Values estimated by a neural network

[ML-revTPSS] La₄Al₄Zn₃Ir₄Pt (R3m): estimated VBM–CBM gap = 0.00 eV
[ML-r2SCAN+U] BaSc₂VO₁₁ (C2/c): compression modulus = 65 GPa
[ML-DFT-r2SCAN] NpMoN₂ (Pnma), (110) surface: surface formation energy = 1.96 J/m^2
[ML-HSE06 on a learned potential's paths] Mg₃P₂O₈ (Cmce), Mg vacancy diffusion, ion charge: 2, path: the easiest: activation energy for migration = 1.23 eV
[ML-DFT-r2SCAN] ScNbO4 (P4/nbm), (100) surface: ionization potential = 7.93 eV
[ML-DFT-r2SCAN] amorphous SiO2/HfO2 with an oxide layer of 75% Lu and 25% Mg (remark: a learned potential made the glass; this method failed a lab check; the HfO2 is largely crystalline): ΔV_T = -0.264 V
[ML-DFT-r2SCAN] LaAl₂C₂ (P-3m1): G = 108 GPa
[ML-r2SCAN+rVV10] amorphous Si51Y41B8 oxide (remark: a learned potential made the glass): density (d) = 3.63 g/cm^3
[ML-r2SCAN+rVV10] La₄CBi₂ (I4/mmm), (100) surface: workfunction = 2.72 eV
[ML-DFT-HSE06] GdGaRuP₆ (Pbam): estimated VBM–CBM gap = 0.58 eV
[ML-r2SCAN+rVV10] Rb2SrCdSb2 (P-1), (121) surface: surface formation energy = 0.40 J/m^2
[an ML model of a dielectric-dependent hybrid with spin–orbit coupling] β-Al0.75In0.25GaO3/β-Al1.25In0.5Ga0.25O3 on β-Al0.75Ga1.25O3(001) (remark: this method failed a lab check): E_v(β-Al₀.₇₅In₀.₂₅GaO₃) - E_v(β-Al₁.₂₅In₀.₅Ga₀.₂₅O₃) = 0.03 eV
[ML-DFT-r2SCAN] SrGeN₂ (P4₁2₁2): ΔE_f = -0.73 eV per atom
[ML-DFT-r2SCAN] Fe₃Co₃P₂ (Immm), single Fe ↔ P site swap, charge: 0: formation energy of a pair of neighbouring anti-site defects = 1.61 eV
[ML-DFT-r2SCAN] Y₂MnSc₃Sn₄ (P-4m2): intraband plasma frequency = 1.90 eV
[ML-DFT-r2SCAN] Ba2LuGaO6 (R-3): electronic part of the relative permittivity at the r²SCAN level = 4.69
[ML-r2SCAN+rVV10 with HSE06 band edges] film of Al₅C₃N(0001) on AgCuS(001): E_v(Al₅C₃N) - E_v(AgCuS) = -0.52 eV
[ML-r2SCAN+rVV10 with HSE06 band edges] Ag₃Sn(001) on top of Ba₂ZnO₃(001), coincidence cell 2 (remark: this method failed a lab check): n-type Schottky barrier = 1.75 eV
[ML-r2SCAN+rVV10 with HSE06 band edges] AgGe₂AsS₆ (C2/c), S self-interstitial (remark: further charges may be stable): charge-state transition level (1+/0) referenced to the VBM = 0.47 eV
[ML-DFT-r2SCAN] Nd₂NiN₃ (Fdd2): compression modulus = 149 GPa
[ML-r2SCAN+rVV10] K₂CdGeS₄ (C2), single Cd ↔ K site swap, charge: 0: formation energy of a pair of neighbouring anti-site defects = 1.63 eV
[ML-DFT-HSE06] Ag3NbS4 (P-43m), interstitial H (remark: further charges may be stable): charge-state transition level (1+/0) referenced to the VBM = 1.26 eV
[ML-r2SCAN on a learned potential's paths] Ba₃Cd₂ (R-3), Baᵢ migration, path: the easiest: activation energy for migration = 0.15 eV
[ML-r2SCAN+rVV10 with HSE06 band edges] Pb(111)/ML ZrNCl contact (remark: this method failed a lab check): n-type Schottky barrier = 0.14 eV